# Output of a DFT surrogate for known or invented materials (not calculations)

interface of AgNbO3 with SrTiO3, strained to Ba0.5Pb0.5TiO3 (001) by an ML model of a dielectric-dependent hybrid+SOC (remark: this method failed a lab check) => hole barrier from the first layer into the second 0.5 eV
CuFeSe2 in P-4m2, Br on Se's site, in the growth that favours it most by ML-r2SCAN with HSE06 band edges (remark: further charges may be stable) => formation energy with Fermi level in mid gap 0.9 eV
Rb3Ba5Nd3GeF26 in P212121 by ML-HSE06 (remark: 4f levels left out) => estimated band gap 8.4 eV
LaPt2 on GaN(000-1) by ML-r²SCAN => interface energy 1.2 J/m²